Surrogate-model predictions

In0.5Ga0.5As, with In and Ga in alternate (001) planes (the real alloy is mostly random), Be_In substitutional defect and Li substituting for In on neighbouring sites; surrogate HSE06; binding energy, neutral complex from neutral partners 0.18 eV
alpha-quartz SiO2 (P3221), B at a site normally held by Si paired with interstitial O at nearest-neighbour distance; ML-estimated HSE06; defect-pair binding energy for B_Si(-1) + O_i(0) → B_Si–O_i(-1) 0.64 eV
wurtzite BeO, Si at an O site next to a F atom at an interstitial site; estimated HSE06 (remark: shallow levels aren't counted); 0/-1 level, VBM-referenced 4.25 eV
bulk 2H-MoS2, Li_Mo substitution next to a missing Mo atom; ML-HSE06; binding energy of the neutral pair 2.1 eV